Calculated results with some random noise added

Crystal & Space group & Case & Functional & Remark & Result \\
\hline
wurtzite GaN & P63mc & first-neighbour pair formed by Cd substituting for Ga and substitutional Mn on the Ga site & approximate HSE06 & - & ε(+1/0) referenced to the valence band edge 0.74 eV \\
4H-SiC & P6$_{3}$mc & Si-site vanadium complexed with C-site P & approximate DFT-HSE06 & at or just beyond a band edge in HSE06 & E(1−/0) - E$_{VBM}$ 3.42 eV \\
low quartz (SiO2) & - & Mg on Si's site next to interstitial Na & approximate HSE06 & - & 0/-1 ionization level above the VBM 2.41 eV \\
α-Al2O3 & R-3c & Hf at an Al site next to a missing O atom & approximate HSE06 & - & location of ε(+1/0) above the valence band edge 5.4 eV \\
cubic Y2O3 & Ia-3 & Zr substituting for Y & approximate HSE06 & - & 0/-1 level, VBM-referenced 5.79 eV \\
A-La2O3 & - & Al in place of one La atom & approximate HSE06 & - & ε(0/-1) above the valence band maximum 5.15 eV \\